Surrogate-model predictions

[surrogate HSE06] antiferrodistortive SrTiO3, substitutional Be on the Sr site and Nb on the Sr sublattice on neighbouring sites: binding energy (positive if they attract) (Be_Sr(+1) + Nb_Sr(+3) → Be_Sr–Nb_Sr(+4)) = 0.14 eV
[surrogate HSE06] 4H-SiC, extra O atom between lattice sites as a nearest neighbour of substitutional Sn on the C site: pair binding energy for a Fermi level at mid-gap = 0.35 eV
[ML-estimated hybrid DFT (HSE06)] C (Fd-3m), interstitial Mn next to interstitial vanadium (V, which isn't a vacancy): complex binding energy (energy cost of separating the pair) for p-type limit, E_F = E_v = -1.58 eV
[ML-HSE06] α-Al2O3, La_Al-Mo_Al complex: binding energy (positive if they attract) (Fermi level at the conduction band's bottom) = 0.73 eV